Within ML-r2SCAN+rVV10, Rb2NpMnTe4 (space group P-62m) is found to have an effective mass of holes of 1.65 m_0.
the sodium lutetium osmium oxide Na2Lu2OsO6 (space group C2/m) was studied in ML-r²SCAN, where its effective mass of holes equals 3.8 m_0.
Within ML-r2SCAN+rVV10, TiAgPS5 (space group P2_1) is found to have an effective mass of holes of 1.77 m_0.
Ag2Cd4Cs3Fr3Br16 (space group P2_1) was studied in ML-r2SCAN+rVV10, where its effective mass of holes equals 2.10 m_0.